A fitted model's guesses for possibly hypothetical materials (not calculations).

| compound | symmetry | system | theory | adsorption energy of H by RPBE [eV] |
|---|---|---|---|---|
| Ca2Ag2In | Immm | (110) surface | ML-RPBE | -0.2 |